Surrogate-model predictions

| Crystal | Method | Remark | Result |
|---|---|---|---|
| film of B₁₃C₂(011̄2) on TbZn(110) | ML-estimated r2SCAN+rVV10 | - | work per unit area to separate the interface into two free surfaces 3.5 J m⁻² |
| R-3m CuCrO2(11-20) on Fm-3m NaBr(100) | ML-estimated r2SCAN+rVV10 | - | work per unit area to separate the interface into two free surfaces 0.5 J m⁻² |
| film of Th(100) on Ti₉Se₂(010) | ML-estimated r2SCAN+rVV10 | - | work per unit area to separate the interface into two free surfaces 2.5 J m⁻² |
| film of Au₂O₃(110) on BaZnF₄(010) | ML-estimated r2SCAN+rVV10 | - | work per unit area to separate the interface into two free surfaces 1.1 J m⁻² |
| film of ZrC(100) on YPt₃(100) | ML-estimated r2SCAN+rVV10 | - | work per unit area to separate the interface into two free surfaces 3.5 J m⁻² |
| film of RbDyO₂(0001) on Ba₃As₂O₈(0001) | ML-estimated r2SCAN+rVV10 | - | work per unit area to separate the interface into two free surfaces 0.6 J m⁻² |
| film of ScAl₃(110) on LiPd(101̄0) | ML-estimated r2SCAN+rVV10 | - | work per unit area to separate the interface into two free surfaces 3.7 J m⁻² |
| film of ScRh₃(100) on AlB₂(101̄1) | ML-estimated r2SCAN+rVV10 | - | work per unit area to separate the interface into two free surfaces 4.9 J m⁻² |
| film of monoclinic MoO₂(101̄) on PdSi(011) | ML-estimated r2SCAN+rVV10 | - | work per unit area to separate the interface into two free surfaces 1.5 J m⁻² |
| P4/mmm FePt(001) on Pnma NiSi(001) | ML-estimated r2SCAN+rVV10 | - | work per unit area to separate the interface into two free surfaces 4.6 J m⁻² |
| F-43m NiMnSb(100) on Pm-3m ThRh3(110) | ML-estimated r2SCAN+rVV10 | - | work per unit area to separate the interface into two free surfaces 4.1 J m⁻² |
| film of BaWO₄(101) on TlSe(100) | ML-estimated r2SCAN+rVV10 | - | work per unit area to separate the interface into two free surfaces 0.3 J m⁻² |
| film of ZnSnF₆(011̄2) on ferroelectric orthorhombic HfO₂(210) | ML-estimated r2SCAN+rVV10 | - | work per unit area to separate the interface into two free surfaces 1.3 J m⁻² |
| film of MoGe₂(001) on Ru(101̄0) | ML-estimated r2SCAN+rVV10 | - | work per unit area to separate the interface into two free surfaces 4.5 J m⁻² |
| P63/mmc Nb2GaC(0001) on Pm-3m VIr3(111) | ML-estimated r2SCAN+rVV10 | - | work per unit area to separate the interface into two free surfaces 5.9 J m⁻² |
| film of hexagonal Co(101̄1) on V₂GaC(0001) | ML-estimated r2SCAN+rVV10 | - | work per unit area to separate the interface into two free surfaces 5.3 J m⁻² |
| film of Ba₃SnO(100) on In(110) | ML-estimated r2SCAN+rVV10 | - | work per unit area to separate the interface into two free surfaces 1.3 J m⁻² |
| Pnnm PtGe2(010) on Pm-3m ScAl3(111) | ML-estimated r2SCAN+rVV10 | - | work per unit area to separate the interface into two free surfaces 2.2 J m⁻² |
| film of YPtSb(110) on LaSeF(101̄2) | ML-estimated r2SCAN+rVV10 | - | work per unit area to separate the interface into two free surfaces 1.1 J m⁻² |
| film of Nb₅Ge₃(211) on NbSb₂(201̄) | ML-estimated r2SCAN+rVV10 | - | work per unit area to separate the interface into two free surfaces 2.4 J m⁻² |
| V(110) on AlN(10−10) (wurtzite structure) | ML-estimated r2SCAN+rVV10 | this method failed its lab check | reversible work per unit area to separate the interface into two free surfaces 3.1 J m⁻² |
| film of Co₂B(101) on Cr₃C₂(001) | ML-estimated r2SCAN+rVV10 | - | work per unit area to separate the interface into two free surfaces 4.7 J m⁻² |
| film of PbSe(100) on LuNiSb(110) | ML-estimated r2SCAN+rVV10 | - | work per unit area to separate the interface into two free surfaces 1.2 J m⁻² |
| film of PtCoO₂(112̄0) on SrMg₂Bi₂(101̄1) | ML-estimated r2SCAN+rVV10 | this method failed a lab check: work of separation | work per unit area to separate the interface into two free surfaces 1.8 J m⁻² |
| film of Al(111) on BaBr₂(001) | ML-estimated r2SCAN+rVV10 | this method failed a lab check: work of separation | work per unit area to separate the interface into two free surfaces 0.3 J m⁻² |
| film of NiAs(101̄0) on YPt₂(110) | ML-estimated r2SCAN+rVV10 | - | work per unit area to separate the interface into two free surfaces 2.2 J m⁻² |
| film of Re(0001) on t-HfO₂(001) | ML-estimated r2SCAN+rVV10 | this method failed a lab check: work of separation | work per unit area to separate the interface into two free surfaces 1.4 J m⁻² |
| P63/mcm Nb5N6(0001) on Pm-3m ThRh3(111) | ML-estimated r2SCAN+rVV10 | - | work per unit area to separate the interface into two free surfaces 2.7 J m⁻² |
| film of Nb₄O₅(100) on NaHF₂(011̄2) | ML-estimated r2SCAN+rVV10 | this method failed a lab check: work of separation | work per unit area to separate the interface into two free surfaces 1.1 J m⁻² |
| P42/mnm MoO2(001) on R-3m SrNiF6(10-10) | ML-estimated r2SCAN+rVV10 | this method failed a lab check: work of separation | work per unit area to separate the interface into two free surfaces 2.2 J m⁻² |
| P63/mmc VP(10-10) on Fm-3m YSb(100) | ML-estimated r2SCAN+rVV10 | - | work per unit area to separate the interface into two free surfaces 1.2 J m⁻² |
| film of Cu₂SnTe₃(101) on SrZnO₂(001) | ML-estimated r2SCAN+rVV10 | this method failed a lab check: work of separation | work per unit area to separate the interface into two free surfaces 0.8 J m⁻² |